Estimated by a model fitted to DFT

Crystal  Space group  Case  Theory  Remark  Result
baddeleyite (ZrO2)  -  Ag-Al pair (Ag_Zr–Al_Zr)  estimated DFT-HSE06  shallow levels aren't counted  transition level above valence band (-2/-3) 2.23 eV
C  Fd-3m, #227  O-Cr pair (O_C–Cr_i)  estimated DFT-HSE06  -  binding energy (positive if they attract) (between neutral defects) 5.52 eV
wurtzite GaN  -  Y-Ni pair (Y_Ga–Ni_i)  surrogate DFT-HSE06  shallow levels aren't counted  transition level above valence band (+2/+1) 0.85 eV
monoclinic HfO2  P2_1/c, #14  Al-Be pair (Al_Hf–Be_i)  surrogate DFT-HSE06  shallow levels aren't counted  transition level above valence band (+2/+1) 0.16 eV
alpha-Al2O3  R-3c  Be on Al's site next to interstitial Cu  surrogate DFT-HSE06  -  binding energy (positive if they attract) (Be_Al(0) + Cu_i(+2) → Be_Al–Cu_i(+2)) 1.74 eV
cubic Y2O3  -  N-Zn pair (N_O–Zn_Y)  ML-predicted DFT-HSE06  -  binding energy (positive if they attract) (N_O(0) + Zn_Y(-1) → N_O–Zn_Y(-1)) 0.66 eV
α-quartz SiO2  -  C-Zn pair (C_O–Zn_Si)  surrogate DFT-HSE06  -  binding energy (positive if they attract) (C_O(-2) + Zn_Si(-2) → C_O–Zn_Si(-4)) -2.78 eV
zinc-blende InP  -  Ga-F pair (Ga_P–F_i)  ML-DFT-HSE06  -  binding energy (positive if they attract) (Ga_P(-1) + F_i(-1) → Ga_P–F_i(-2)) 0.01 eV
wurtzite BeO  -  Nb-Sc pair (Nb_Be–Sc_Be)  ML-DFT-HSE06  -  binding energy (positive if they attract) (Nb_Be(+2) + Sc_Be(+1) → Nb_Be–Sc_Be(+3)) -1.16 eV
wurtzite AlN  P63mc  As on N's site next to W on Al's site  ML-estimated DFT-HSE06  shallow levels aren't counted  transition level above valence band (+3/+2) 1.6 eV
bixbyite In2O3  -  Be-N pair (Be_In–N_O)  ML-DFT-HSE06  shallow levels aren't counted  transition level above valence band (+3/+2) 1.22 eV
zinc-blende SiGe  -  B-Cr pair (B_Ge–Cr_i), compositionally ordered alloy  ML-estimated DFT-HSE06  -  binding energy (positive if they attract) (between neutral defects) 1.34 eV
zinc-blende ZnS  F-43m  B on Zn's site next to Hf on Zn's site  ML-estimated DFT-HSE06  shallow levels aren't counted  transition level above valence band (+3/+1) 2.05 eV
cubic Sc2O3  Ia-3, #206  Cr-Fe pair (Cr_i–Fe_i)  ML-DFT-HSE06  -  binding energy (positive if they attract) (Fermi level at the conduction band's bottom) 0.62 eV
Ge-I  -  C-Sb pair (C_Ge–Sb_Ge)  ML-DFT-HSE06  -  binding energy (positive if they attract) (between neutral defects) 0.06 eV
β-Si3N4  P6_3/m, #176  C-C pair (C_Si–C_i)  estimated DFT-HSE06  -  binding energy (positive if they attract) (C_Si(0) + C_i(+2) → C_Si–C_i(+2)) 3.23 eV
anatase TiO2  -  Mg-Te pair (Mg_Ti–Te_O)  estimated DFT-HSE06  -  binding energy (positive if they attract) (Mg_Ti(-2) + Te_O(+2) → Mg_Ti–Te_O(0)) 1 eV
monoclinic Ga2O3  -  Ca-Sr pair (Ca_Ga–Sr_Ga)  ML-DFT-HSE06  shallow levels aren't counted  transition level above valence band (0/-1) 1.06 eV
zinc-blende GaSb  -  W-Zn pair (W_Ga–Zn_Ga)  ML-estimated DFT-HSE06  -  binding energy (positive if they attract) (W_Ga(+1) + Zn_Ga(-1) → W_Ga–Zn_Ga(0)) 0.23 eV
HfZrO4  Pc, #7  Mn-F pair (Mn_Hf–F_i), compositionally ordered alloy  ML-predicted DFT-HSE06  -  binding energy (positive if they attract) (Mn_Hf(0) + F_i(-1) → Mn_Hf–F_i(-1)) 0.26 eV
diamond cubic Si  Fd-3m, #227  Bi-Na pair (Bi_Si–Na_i)  ML-predicted DFT-HSE06  -  binding energy (positive if they attract) (Bi_Si(0) + Na_i(+1) + e⁻ → Bi_Si–Na_i(0)) 0.18 eV
ceria (CeO2)  Fm-3m, #225  C-vacancy pair (C_Ce–V_Ce)  ML-estimated DFT-HSE06  shallow levels aren't counted  transition level above valence band (+2/+1) 0.71 eV
cubic BAs  F-43m  Re on B's site next to a vacancy of As  ML-estimated DFT-HSE06  shallow levels aren't counted  transition level above valence band (0/-1) 1.36 eV
3C-SiC  F-43m  As on C's site next to Sr on C's site  ML-DFT-HSE06  -  binding energy (positive if they attract) (As_C(+1) + Sr_C(+2) → As_C–Sr_C(+3)) -0.4 eV
2H-WSe2  -  Li-Cl pair (Li_W–Cl_i)  ML-estimated DFT-HSE06  -  binding energy (positive if they attract) (Li_W(0) + Cl_i(+1) → Li_W–Cl_i(+1)) 1.48 eV
zircon-type HfSiO4  -  Sr-Na pair (Sr_Si–Na_i)  ML-DFT-HSE06  -  binding energy (positive if they attract) (Sr_Si(+1) + Na_i(+1) → Sr_Si–Na_i(+2)) 0.45 eV
zinc-blende ZnSe  -  Hf-Nb pair (Hf_Zn–Nb_Zn)  ML-estimated DFT-HSE06  -  binding energy (positive if they attract) (Hf_Zn(+2) + Nb_Zn(0) → Hf_Zn–Nb_Zn(+2)) 0.23 eV
wurtzite ZnO  P63mc  Zr on Zn's site next to interstitial Fe  ML-DFT-HSE06  -  binding energy (positive if they attract) (Zr_Zn(+2) + Fe_i(+1) → Zr_Zn–Fe_i(+3)) -1.06 eV
zircon-type ZrSiO4  -  Ca-Ta pair (Ca_Zr–Ta_Si)  ML-estimated DFT-HSE06  shallow levels aren't counted  transition level above valence band (-1/-2) 5.97 eV
sinoite (Si2N2O)  -  As-Cl pair (As_N–Cl_N)  ML-predicted DFT-HSE06  -  binding energy (positive if they attract) (As_N(+1) + Cl_N(+2) → As_N–Cl_N(+3)) -0.94 eV
CdTe  F-43m  C migration by the interstitial mechanism, zinc-blende, charge +2  ML-DFT-r2SCAN  -  migration barrier 0.77 eV
NiSi2  Fm-3m, #225  diffusion of Si-site La via Si vacancies, fluorite-type  ML-DFT-r2SCAN  -  migration barrier 2.26 eV